These calculated values have been blurred a little, so none is exact

When the complex formed by a C monovacancy and a F-on-C substitution in 4H-SiC is calculated with approximate hybrid DFT (HSE06), the E<sub>bind</sub> (positive = bound) for F<sub>C</sub><sup>+1</sup> + V<sub>C</sub><sup>0</sup> -> (F<sub>C</sub>-V<sub>C</sub>)<sup>+1</sup> is 1.84 eV.